Machine-learning estimates, not calculations

monoclinic HfO2 in P21/c, Nb on Hf's site next to P on Hf's site; ML-HSE06; binding energy for Nb_Hf(0) + P_Hf(0) → Nb_Hf–P_Hf(0): 0.43 eV
SiC in P63mc, As migration by the interstitial mechanism, 4H, charge +3; ML-predicted r2SCAN; migration barrier: 2.61 eV